Machine-learning estimates, not calculations

trigonal MgI2(0001) with an α-BaCu2S2(100) overlayer by ML-estimated r2SCAN+rVV10 -> ideal work of separation 0.36 J m-2
orthorhombic Ca2Sn(100) with a cubic LaZn(111) overlayer by ML-estimated r2SCAN+rVV10 (remark: this method failed a lab check: work of separation) -> ideal work of separation 1.31 J m-2
tetragonal Ca4As2O(001) with an α-Al(111) overlayer by ML-estimated r2SCAN+rVV10 (remark: this method failed a lab check: work of separation) -> ideal work of separation 0.96 J m-2
tetragonal FeF2(101) with an orthorhombic VB(010) overlayer by ML-estimated r2SCAN+rVV10 (remark: this method failed a lab check: work of separation) -> ideal work of separation 2.62 J m-2